formula, functional, remark, zero-frequency dielectric constant
non-crystalline Si₂₅.₈B₁₁.₆O₅₀.₁N₁₂.₅, ML-r²SCAN, a learned potential made the glass, 4.27
non-crystalline Al₄₁.₃Mg₂.₆O₃₉.₃N₁₆.₈, ML-r²SCAN, a learned potential made the glass, 9.1
amorphous Si59La29Cu12 oxide, ML-r²SCAN, a learned potential made the glass, 10.4
non-crystalline Hf₂₄.₅Al₆.₈Mg₄.₇O₆₄, ML-r²SCAN, a learned potential made the glass, 16.5
amorphous Ti47Al28Hf25 oxide, ML-r²SCAN, a learned potential made the glass, 19.7
amorphous Si52Al36Pb12 oxynitride with 20% N, ML-r²SCAN, a learned potential made the glass, 8.1
"non-crystalline gallium-germanium-selenium (15 at.% Ga, 22 at.% Ge and 63 at.% Se)", ML-r²SCAN, a learned potential made the glass, 10.7
non-crystalline Ta₁₆.₇Bi₁₀.₁P₄.₇O₆₈.₆, ML-r²SCAN, a learned potential made the glass, 19.5
amorphous Bi52Nb38Sc8Co2 oxide, ML-r²SCAN, a learned potential made the glass, 27.5
non-crystalline Hf₂₁.₃Y₁₂.₉Al₃.₈O₅₀.₁N₁₁.₈, ML-r²SCAN, a learned potential made the glass, 19.8
amorphous Ti74Ge15Nb11 oxide, ML-r²SCAN, a learned potential made the glass, 24.1
"non-crystalline germanium-antimony-tellurium-selenium (57 at.% Ge, 4 at.% Sb, 20 at.% Te and 19 at.% Se)", ML-r²SCAN, a learned potential made the glass, 26.2
amorphous Bi50Te38Se12, ML-r²SCAN, a learned potential made the glass, 37.8
"non-crystalline germanium-antimony-selenium (18 at.% Ge, 16 at.% Sb and 66 at.% Se)", ML-r²SCAN, a learned potential made the glass, 12.7
non-crystalline Bi₂₃.₈Mg₁₇.₇Ge₁.₇O₅₆.₈, ML-r²SCAN, a learned potential made the glass, 18.9
amorphous Hf92Sc8 oxynitride with 7% N, ML-r²SCAN, a learned potential made the glass, 20.2
non-crystalline Al₂₈.₅B₅.₅Si₅.₁O₆₁, ML-r²SCAN, a learned potential made the glass, 7.16
amorphous Mg80Ta20 oxide, ML-r²SCAN, a learned potential made the glass, 13.1
"amorphous tin-indium-arsenic (47 at.% Sn, 32 at.% In and 21 at.% As)", ML-r²SCAN, a learned potential made the glass, 28.0
non-crystalline In₃₃.₉Sn₃.₁Si₁.₉O₆₁, ML-r²SCAN, a learned potential made the glass, 15.6
amorphous Ag75Al15W10 oxide, ML-r²SCAN, a learned potential made the glass, 15.7
amorphous Sn44Ge31In25 oxide, ML-r²SCAN, a learned potential made the glass, 13.1
"non-crystalline gallium-germanium-tellurium-selenium (6 at.% Ga, 22 at.% Ge, 3 at.% Te and 69 at.% Se)", ML-r²SCAN, a learned potential made the glass, 8.9
amorphous Si87B8Zr2Mg3 oxide, ML-r²SCAN, a learned potential made the glass, 3.97
amorphous Ir63Sb27Ga10 oxide, ML-r²SCAN, a learned potential made the glass, 14.1
non-crystalline IGZO (In:Zn:Ga = 42:39:19), ML-r²SCAN, a learned potential made the glass, 14.2
non-crystalline Al₃₈.₁Hf₁.₆O₆₀.₃, ML-r²SCAN, a learned potential made the glass, 9.0
non-crystalline La₂₄.₇Hf₇.₁Si₅.₆O₆₂.₅, ML-r²SCAN, a learned potential made the glass, 21.4
amorphous Si79Mg16Al5 oxide, ML-r²SCAN, a learned potential made the glass, 4.77
amorphous 63.5SnO2-18.8TiO2-13.5MgO-4.2In2O3 (mol%), ML-r²SCAN, a learned potential made the glass, 15.8
non-crystalline La₃₇.₃Nb₂O₆₀.₈, ML-r²SCAN, a learned potential made the glass, 26.8
"non-crystalline nickel-silicon (18 at.% Ni and 82 at.% Si, mass density 2.279 g cm⁻³)", ML-r²SCAN, a learned potential made the glass, 17.7